Values estimated by a neural network for materials that may not exist (not first-principles results).

ML-r2SCAN run on monoclinic Ag₆Pt₂In intermetallic [#12] finished: crystal binding energy relative to isolated atoms = 3.53 eV per atom
ML-r2SCAN+rVV10 run on Ag₃PS₄(010) with a LaMg(110) overlayer finished: dipole potential step across the interface = -1.47 eV
ML-r2SCAN run on cubic Pd₂CdZn intermetallic [#225] finished: crystal binding energy relative to isolated atoms = 3.20 eV per atom
ML-r2SCAN run on Zr5WSi2 [I4/mcm] finished: stiffness coefficient c33 = 193 GPa